Learned estimates of DFT results for real and hypothetical materials (not calculations).

Q: What does ML-r²SCAN+rVV10 give for CaAgBr$_{3}$ (space group No. 176)?
A: The hole mass is 3.3 m_e.

Q: What does ML-r2SCAN meta-GGA give for vanadyl phosphate (space group No. 9) (remark: without LO-TO splitting)?
A: The top optical phonon is 1182 cm⁻¹.

Q: What does ML-r²SCAN+rVV10 with HSE06 band edges give for a Mo$_{2}$C(010)/K$_{2}$Se(111) Schottky contact (remark: this method failed a lab check)?
A: The electron barrier is 0.14 eV.

Q: What does ML-r2SCAN meta-GGA give for TmBi$_{2}$O$_{4}$Cl (space group No. 123) (remark: without LO-TO splitting)?
A: The top optical phonon is 554 cm⁻¹.

Q: What does ML-HSE06 hybrid DFT give for Ba$_{3}$CaSe$_{4}$ (space group No. 65)?
A: The estimated band gap is 2.72 eV.

Q: What does ML-r2SCAN meta-GGA give for MgCoRuGe (space group No. 166)?
A: The energy of formation is -0.16 eV per atom.

Task: estimate the ML-DFT-LDA result for the (111) surface of ScAu2Pt (space group Fm-3m).
Answer: surface energy 1.44 J/m²

Task: estimate the ML-r²SCAN+rVV10 result for amorphous Si28Te47S25 (remark: a learned potential made the glass).
Answer: Young's modulus 14.1 GPa

Task: estimate the ML-HSE06 + spin-orbit coupling result for the junction between In$_{0.375}$Ga$_{0.625}$As$_{0.3125}$P$_{0.6875}$ and In$_{0.0625}$Ga$_{0.9375}$P$_{0.6875}$Sb$_{0.3125}$ on a (001) Si$_{0.875}$Sn$_{0.125}$ substrate (remark: this method failed a lab check).
Answer: hole barrier from the first layer into the second -0.44 eV

Q: What does ML-r2SCAN meta-GGA give for a NbGa$_{2}$(11-22) slab (space group No. 194)?
A: The work function is 4.34 eV.

Task: estimate the ML-r²SCAN+rVV10 result for monolayer InSe on Cu3Au(111).
Answer: unrelaxed work of separation 0.65 J/m²

Task: estimate the ML-r²SCAN with HSE06 band edges result for Mg on Al's site in LiAlGe (space group F-43m) (remark: further charges may be stable).
Answer: transition level above valence band (0/-1) 0.02 eV

Q: What does ML-r2SCAN meta-GGA give for CsNa$_{2}$PO$_{4}$ (space group No. 14)?
A: The estimated band gap is 5.01 eV.

Task: estimate the ML-r²SCAN with HSE06 band edges result for Si on Ga's site in Sr5Ga6O14 (space group P21/c) (remark: further charges may be stable).
Answer: transition level above valence band (+1/0) 4.72 eV

Task: estimate the ML-r2SCAN meta-GGA result for Be$_{2}$Si$_{2}$As$_{3}$P (space group No. 5).
Answer: electronic permittivity by r2SCAN 9.5

Q: What does ML-r2SCAN meta-GGA give for KRb3Ba2MnCo4Cu2 (space group P4mm, #99)?
A: The plasma frequency is 1.71 eV.

Task: estimate the ML-r2SCAN meta-GGA result for Sr3AsN (space group C2/m).
Answer: electronic permittivity by r2SCAN 7.50

Q: What does ML-r²SCAN+rVV10 give for 1L GaTe on a Sc(0001) electrode?
A: The unrelaxed work of separation is 2.90 J/m².

Task: estimate the ML-r²SCAN+rVV10 with HSE06 band edges result for Fm-3m Cu(110) on C2/c MgAl4S7(11-1) (remark: this method failed a lab check).
Answer: electron barrier 1.43 eV

Task: estimate the ML-r2SCAN meta-GGA result for PbTi$_{2}$O$_{6}$ (space group No. 162).
Answer: shear modulus 86 GPa

Q: What does ML-HSE06 hybrid DFT give for a CdAlGeAs$_{3}$(100) slab (space group No. 5) (from the bulk band edges)?
A: The ionization potential is 5.31 eV.

Q: What does ML-r²SCAN+rVV10 give for 1L SnO on a Ta(111) electrode?
A: The unrelaxed work of separation is 2.27 J/m².

Task: estimate the ML-HSE06 hybrid DFT result for UCl3·6H2O (space group P2/c, #13).
Answer: estimated band gap 2.83 eV

Task: estimate the ML-r2SCAN meta-GGA result for a Be$_{3}$Ca gate on a-HfO$_{2}$ (remark: a learned potential made the glass; this method failed a lab check).
Answer: effective work function 3.25 eV

Q: What does ML-r2SCAN meta-GGA give for Cs3Be2Cl7 (space group I4/mmm)?
A: The shear modulus is 7.1 GPa.

Task: estimate the ML-r2SCAN meta-GGA result for Sm$_{3}$BeCrS$_{7}$ (space group No. 173) (remark: without LO-TO splitting).
Answer: top optical phonon 538 cm⁻¹

Task: estimate the ML-r2SCAN meta-GGA result for the a-SiO$_{2}$/a-HfO$_{2}$ heterostructure with a ternary oxide interlayer of 50 cation% Ce and 50 cation% Mo (remark: a learned potential made the glass; this method failed a lab check; the HfO2 is largely crystalline).
Answer: threshold shift -0.477 V

Q: What does ML-HSE06 hybrid DFT give for F2 Nb1 Se1 Sn1 (space group P4/mmm)?
A: The estimated band gap is 0.00 eV.

Task: estimate the ML-r²SCAN with hybrid band edges result for a Si$_{3}$Ge channel with an a-Zr$_{0.7}$Sc$_{0.3}$O$_{1.85}$ dielectric (remark: a learned potential made the glass; this method failed a lab check).
Answer: electron barrier 1.49 eV

Q: What does ML-HSE06 hybrid DFT give for the point defect Sn$_{i}$ in HfSn$_{7}$O$_{16}$ (space group No. 71) (remark: further charges may be stable)?
A: The transition level above valence band (+1/0) is 3.20 eV.

Task: estimate the ML model of a learned potential result for amorphous (SiO$_{2}$)$_{0.919}$(Sc$_{2}$O$_{3}$)$_{0.081}$.
Answer: density 2.33 g/cm³

Q: What does ML-r2SCAN meta-GGA give for Ta$_{2}$VNi$_{6}$Ge$_{3}$ (space group No. 194)?
A: The estimated band gap is 0.00 eV.